Estimates, from a fitted model

Columns: ML-estimated room-temperature resistivity [μΩ·cm]; ML-estimated volume per atom V₀ [Å³]; ML-estimated formation enthalpy [eV/atom]; ML-estimated bulk modulus B [GPa]
TaAgAs, 253 17.10 -0.22 135
Sn3Se4, 188 26.8 -0.41 34.6
SbP, 82 23.9 -0.04 42.0
YbPd4P2, 87 15.52 -0.88 148
SrVSe3, 466 23.5 -1.31 51
NdGa4Ge2Au, 60 19.74 -0.43 84
SrZn0.96Sc0.04Si, 108 24.2 -0.45 55
CuPd2S2, 131 16.08 -0.33 114
ZrAsPt, 319 17.06 -1.06 166
WSb [Pnma], 91 19.58 0.08 144
ZrH1.8424Au0.1176, 57 9.99 -0.57 110
SnVSr3, 251 34.3 -0.35 32.3
Ce2Si, 199 27.8 -0.59 44.0
CeSnSb3, 133 28.6 -0.64 54
PrCo1.7Rh0.1As2, 111 17.16 -0.81 82
RbEu(NiAs)4, 70 19.35 -0.59 48.3
Ga2Pt3, 47.1 14.94 -0.59 199
BaRhO2, 115 16.29 -1.94 92
TmMn2B2C, 169 10.75 -0.52 165
Nb2RuS4, 449 17.43 -1.09 105
Mg0.91Nb0.09, 30.6 22.4 0.00 45.1
Ti2InO, 84 14.50 -1.51 144
GdAl0.96Si1.04, 74 20.3 -0.67 86
Ce3Al4Pt3, 100 20.8 -1.03 97
HfMn2TlSn, 145 19.02 -0.17 85
Ca3PbC, 214 25.7 -0.49 48.6
Ga3V, 88 15.07 -0.18 111
HfP, 52 17.66 -1.44 157
Pd0.86Au3.14, 3.92 16.35 -0.07 174
La2Ni1.8B0.2In, 99 22.5 -0.45 65
Ca2Ga3Ru [P6_3/mmc], 75 19.93 -0.48 72
Zr4CuAl [I422], 102 20.1 -0.32 102